formula, space group, system, method, ionization potential (IP) [eV]
HgMnTe2, P-4m2, (113) surface, ML-r²SCAN, 5.41
Y7WSi8O28, P1, (101) surface, ML-r²SCAN, 4.12
H3C4S3N4, "Aem2, orthorhombic", (110) facet, ML-r²SCAN, 5.90
As2O5, C2, (110) surface, ML-r2SCAN+rVV10, 8.66
Ba2YTaO6, C2/m, (20-1) surface, ML-r²SCAN, 4.20
Pd2B2As4O13, "Pba2, orthorhombic", (100) facet, ML-r²SCAN, 6.42
Sr(SeH)I, "Pnma, orthorhombic", (001) facet, ML-r2SCAN+rVV10, 6.23
Li4BaI6, "Cmcm, orthorhombic", (010) facet, ML-r2SCAN+rVV10, 6.53